# Surrogate-model predictions for real and hypothetical materials (not calculations)

Q: What does an ML model of a dielectric-dependent hybrid + SOC give for the lead metastannate/SrZr0.75Hf0.25O3 heterojunction, coherently strained to (001)-oriented NdScO3 (remark: this method failed a lab check)?
A: The valence-band offset (PbSnO3 minus SrZr0.75Hf0.25O3) is 1.0 eV.

Task: estimate the ML model of a dielectric-dependent hybrid + SOC result for the LaAl0.25Sc0.75O3/Ba0.5Pb0.5HfO3 heterojunction, coherently strained to (001)-oriented PbHf0.25Sn0.75O3 (remark: this method failed a lab check).
Answer: valence-band offset (LaAl0.25Sc0.75O3 minus Ba0.5Pb0.5HfO3) -0.4 eV

Q: What does an ML model of a dielectric-dependent hybrid + SOC give for BaTiO3/Sr0.5Pb0.5Zr0.25Sn0.75O3 on AgNbO3(001) (remark: this method failed a lab check)?
A: The valence-band offset (BaTiO3 minus Sr0.5Pb0.5Zr0.25Sn0.75O3) is -0.3 eV.

Q: What does an ML model of a dielectric-dependent hybrid + SOC give for the β-Al0.5In0.25Ga1.25O3/β-(Al0.625Lu0.375)2O3 heterojunction, coherently strained to (−201)-oriented β-Ga2O3 (remark: this method failed a lab check)?
A: The valence-band offset (β-Al0.5In0.25Ga1.25O3 minus β-Al1.25Lu0.75O3) is 0.1 eV.

Task: estimate the ML model of a dielectric-dependent hybrid + SOC result for the β-AlIn0.5Ga0.5O3/β-AlGaO3 heterojunction, coherently strained to (−201)-oriented β-Ga2O3 (remark: this method failed a lab check).
Answer: valence-band offset (β-AlIn0.5Ga0.5O3 minus β-AlGaO3) 0.4 eV

Q: What does an ML model of a dielectric-dependent hybrid + SOC give for β-Al0.75In0.5Ga0.75O3/β-Al0.5Ga1.5O3 on β-Al1.25Ga0.75O3(010) (remark: this method failed a lab check)?
A: The valence-band offset (β-Al0.75In0.5Ga0.75O3 minus β-Al0.5Ga1.5O3) is 0.1 eV.

Q: What does an ML model of a dielectric-dependent hybrid + SOC give for the calcium hafnate/Y0.5Bi0.5ScO3 heterojunction, coherently strained to (001)-oriented CaZrO3 (remark: this method failed a lab check)?
A: The valence-band offset (CaHfO3 minus Y0.5Bi0.5ScO3) is -1.4 eV.

Q: What does an ML model of a dielectric-dependent hybrid + SOC give for Ba0.5Pb0.5HfO3/Ba0.5Pb0.5TiO3 on PbSnO3(001) (remark: this method failed a lab check)?
A: The valence-band offset (Ba0.5Pb0.5HfO3 minus Ba0.5Pb0.5TiO3) is -0.2 eV.

Task: estimate the ML model of a dielectric-dependent hybrid + SOC result for β-Al0.5Ga1.5O3/β-Al1.25In0.25Ga0.5O3 on β-AlIn0.25Ga0.75O3(−201) (remark: this method failed a lab check).
Answer: valence-band offset (β-Al0.5Ga1.5O3 minus β-Al1.25In0.25Ga0.5O3) 0.1 eV

Q: What does an ML model of a dielectric-dependent hybrid + SOC give for the LaGa0.75Sc0.25O3/K0.5Ag0.5Nb0.75Sb0.25O3 heterojunction, coherently strained to (001)-oriented NdScO3 (remark: this method failed a lab check)?
A: The valence-band offset (LaGa0.75Sc0.25O3 minus K0.5Ag0.5Nb0.75Sb0.25O3) is -0.2 eV.

Task: estimate the ML model of a dielectric-dependent hybrid + SOC result for the β-AlIn0.5Ga0.5O3/β-(Al0.375Ga0.625)2O3 heterojunction, coherently strained to (001)-oriented β-AlGaO3 (remark: this method failed a lab check).
Answer: valence-band offset (β-AlIn0.5Ga0.5O3 minus β-Al0.75Ga1.25O3) 0.2 eV

Task: estimate the ML model of a dielectric-dependent hybrid + SOC result for β-AlIn0.5Ga0.5O3/β-Al0.5In0.5GaO3 on β-Al1.5In0.25Ga0.25O3(−201) (remark: this method failed a lab check).
Answer: valence-band offset (β-AlIn0.5Ga0.5O3 minus β-Al0.5In0.5GaO3) -0.2 eV

Q: What does an ML model of a dielectric-dependent hybrid + SOC give for the lead titanate/lanthanum scandate heterojunction, coherently strained to (001)-oriented SrGeO3 (remark: this method failed a lab check)?
A: The valence-band offset (PbTiO3 minus LaScO3) is 1.1 eV.

Q: What does an ML model of a dielectric-dependent hybrid + SOC give for BaSnO3/NaTaO3 on Ba0.5Pb0.5Zr0.5Sn0.5O3(001) (remark: this method failed a lab check)?
A: The valence-band offset (BaSnO3 minus NaTaO3) is -0.4 eV.

Task: estimate the ML model of a dielectric-dependent hybrid + SOC result for the potassium metaantimonate/LaAl0.25In0.75O3 heterojunction, coherently strained to (001)-oriented LaScO3 (remark: this method failed a lab check).
Answer: valence-band offset (KSbO3 minus LaAl0.25In0.75O3) -0.4 eV

Q: What does an ML model of a dielectric-dependent hybrid + SOC give for the sodium antimonate/strontium hafnate heterojunction, coherently strained to (001)-oriented SrZr0.5Ti0.5O3 (remark: this method failed a lab check)?
A: The valence-band offset (NaSbO3 minus SrHfO3) is -0.2 eV.